# Approximate values from a learned model for materials that may not exist (not simulated directly)

orthorhombic Mo₁₂NiSi₃ in Pmmm by ML-DFT (r2SCAN) -> room-temperature resistivity 39.5 μΩ·cm
orthorhombic Y₂Rh₂O in Immm by ML-DFT (r2SCAN) -> room-temperature resistivity 27.7 μΩ·cm
orthorhombic Hf₂AuAs in Cmcm by ML-DFT (r2SCAN) -> room-temperature resistivity 42.7 μΩ·cm
tetragonal Zn₃As₃P₃Ru₃Rh₂ in P4mm by ML-DFT (r2SCAN) -> room-temperature resistivity 35.9 μΩ·cm
orthorhombic Ag₂Te₃ in Cmme by ML-DFT (r2SCAN) -> room-temperature resistivity 68 μΩ·cm
cubic Tb₅ThTe₅ in Fm3̄m by ML-DFT (r2SCAN) -> room-temperature resistivity 50 μΩ·cm
Nb6FeRu5 in C2/m by ML-DFT (r2SCAN) -> room-temperature resistivity 72 μΩ·cm
Hf6Ta3Bi4C6 in Cc by ML-DFT (PBEsol) -> room-temperature resistivity 29.0 μΩ·cm
rhombohedral Hf₂CO in R3̄m by ML-DFT (PBEsol) -> room-temperature resistivity 16.6 μΩ·cm
trigonal Co₆SnB₃ in P3̄m1 by ML-DFT (PBEsol) -> room-temperature resistivity 42.4 μΩ·cm
ScTiNbB6 in R3m by ML-DFT (r2SCAN) -> room-temperature resistivity 8.2 μΩ·cm
cubic Ga₃Au in Pm3̄m by ML-DFT (r2SCAN) -> room-temperature resistivity 12.8 μΩ·cm